| formula | symmetry | functional | shear modulus [GPa] |
|---|---|---|---|
| InMn3Pd12 | P4/mmm, No. 123 | ML-r2SCAN | 52 |
| O12Pt3Ru4Sr | C2/m, No. 12 | ML-r2SCAN | 77 |